Rough figures, taken from calculations and perturbed at random.

Checked the approximate HSE06 hybrid DFT pairing energy (neutral pair from neutral constituents, positive if bound) for Sr on Zr's site next to interstitial F in monoclinic ZrO2 (P21/c) (remark: Sr_Zr–F_i(0) can rearrange into a lower defect; the host may rearrange around Sr_Zr–F_i(0); Sr_Zr–F_i can rearrange into a lower defect; the host may rearrange around Sr_Zr(0); the host may rearrange around F_i(0); F_i can rearrange into a lower defect) and got about 1.8 eV.
Entry for crystalline W<sub>3</sub>HfN<sub>4</sub> deposited on a-HfO<sub>2</sub>, interfacial oxygen 2 nm⁻² (remark: a learned potential made the glass): approximate r2SCAN meta-GGA work of adhesion W<sub>ad</sub> for rigid separation = 4.47 J m-2.
The short answer is that the approximate r2SCAN meta-GGA acceptor level (0/−) above E<sub>v</sub> for Ge on Si's site next to N on O's site in α-quartz SiO2 (P3221) is about 2.94 eV.
Next is a ferroelectric orthorhombic HfO<sub>2</sub>(110)/cubic GeTe(110) heterostructure, where approximate r²SCAN+rVV10 with HSE06 band edges puts the valence band step from GeTe to HfO<sub>2</sub> at about -3.79 eV.
Turning to In_Ge or In_Si at the Ge/Si(111) interface (1.95×10¹⁴ per cm²), the approximate HSE06 hybrid DFT ΔE vs. main interface site (Si site, Si interior) amounts to about 0.4 eV.
The approximate r²SCAN with HSE06 band edges result for the Schottky barrier Φ<sub>n</sub> of ZrSi<sub>2</sub> on a Si(001) substrate, with Be segregated at the interface (remark: this method failed its lab check) is about 0.02 eV.
With exchange and correlation described by approximate r2SCAN meta-GGA, the 3D migration barrier for Sn migration by the vacancy mechanism in CoSi2 (Fm-3m, fluorite-type, on Co's site, paired with a vacancy of Co) (remark: In r2SCAN the search met a form with two or more host atoms on other elements' sites, 1.5 eV under the path's top) is about 3.20 eV.
Note that the approximate HSE06 hybrid DFT 3D migration barrier for C migration by the interstitial mechanism in Y2O3 (Ia-3, bixbyite, charge +4) is 2.0 eV.
For Fm-3m HoTe(100) on I4/m Ga2Te5(121) (remark: this method failed a lab check: a barrier's change between two metals on one substrate; 4f levels left out), we find the approximate r²SCAN+rVV10 with HSE06 band edges Schottky barrier Φ<sub>n</sub> to be 0.44 eV.
Based on approximate dielectric-dependent hybrid + SOC, the valence band step from SrTiO<sub>3</sub> to KNbO<sub>3</sub> for a KNbO<sub>3</sub>/SrTiO<sub>3</sub> heterostructure on a (001) SrTiO<sub>3</sub> substrate is estimated at about -0.3 eV.
In the approximate r²SCAN+rVV10 with HSE06 band edges description of a CuAlTe<sub>2</sub>(110)/InAs(110) heterostructure, the valence band step from InAs to CuAlTe<sub>2</sub> is about 0.10 eV.
In approximate HSE06 hybrid DFT, the metastable transition level (3−/4−) below E<sub>c</sub> associated with C on O's site next to C on O's site in HfO2 (Pca21) (remark: a level of C_O–C_O may be missing) is about 2.29 eV.
